Neural-network predictions for possibly hypothetical materials:

ML-BEEF-vdW, on RPBE's structures gives the Sc5CBi2Sb (110) surface (space group P4/mmm) a ΔE_ads of N* (DFT, BEEF-vdW) of -1.69 eV. ML-RPBE gives the (10-10) surface of Mn3Sn (space group P63/mmc) a RPBE Ead(CO) of -1.36 eV. ML-DFT-r2SCAN predicts that the Pt2Bi3Se (0001) surface (space group P-3m1) has an O adsorption energy (r2SCAN) of 1.54 eV. ML-RPBE gives the (10-14) surface of Sc2SiS (space group R-3m) a carbon adsorption energy calculated with the RPBE functional of 2.44 eV. an ML model of the study of adsorption in HSE06 (starting from r2SCAN's structures) predicts that the CaZnSi (0001) surface (space group P-6m2) has a HSE06 adsorption energy of S of -2.48 eV. an ML model of the study of adsorption in HSE06 (starting from r2SCAN's structures) predicts that the CsSCN (010) surface (space group Pnma) has a HCOO adsorption energy (HSE06) of 0.31 eV. ML-DFT-r2SCAN predicts that the Fe2Si (130) surface (space group Cmcm) has a H adsorption energy (r2SCAN) of -0.70 eV. ML-RPBE gives the GdZnAlGe2 (10-10) surface (space group P3m1) a nitrogen adsorption energy calculated with the RPBE functional of -0.06 eV. an ML model of the study of adsorption in HSE06+D4 (starting from r2SCAN's structures) predicts that the (110) surface of Zr6NbN8 (space group Cmmm) has a H adsorption energy (HSE06+D4) of -0.75 eV. ML-DFT-r2SCAN predicts that the Zr2TaC2Sb2 (01-18) surface (space group R-3m) has an O adsorption energy (r2SCAN) of -0.85 eV. ML-DFT-r2SCAN gives the Y7In3N2 (001) surface (space group I4/mmm) a H adsorption energy (r2SCAN) of -0.08 eV. ML-RPBE predicts that the (111) surface of NbNi4Mg (space group F-43m) has a sulfur adsorption energy calculated with the RPBE functional of -2.29 eV. an ML model of the study of adsorption in HSE06+D4 (starting from r2SCAN's structures) gives the Y5Th3N8 (01-12) surface (space group R-3m) an O adsorption energy (HSE06+D4) of -1.47 eV. ML-RPBE gives the Cu2SnSiTeSe3 (001) surface (space group Cm) a sulfur adsorption energy calculated with the RPBE functional of 0.59 eV. ML-DFT-r2SCAN gives the Sc5Rh2Ir (102) surface (space group I4/mcm) a H adsorption energy (r2SCAN) of -1.04 eV. an ML model of the study of adsorption in HSE06 (starting from r2SCAN+rVV10's structures) gives the Al2PdSi2 (20-1) surface (space group C2/m) a HSE06 adsorption energy of H of -0.23 eV.